Surrogate-model predictions

Within estimated r2SCAN+rVV10, a cubic Ge(110)/hexagonal WSe2(0001) stack is found to have a W_sep of 0.31 J m-2.

a hexagonal Li3As(10-10)/perovskite GdScO3(001) stack was studied in estimated r2SCAN+rVV10, where its W_sep equals 0.88 J m-2.

Within estimated r2SCAN+rVV10, Pna21 CdP2(100) on P-3m1 AgScSe2(10-12) is found to have a W_sep of 0.67 J m-2.

Pnma IrGe(011) on Pm-3m TbHg(100) was studied in estimated r2SCAN+rVV10, where its W_sep equals 3.52 J m-2.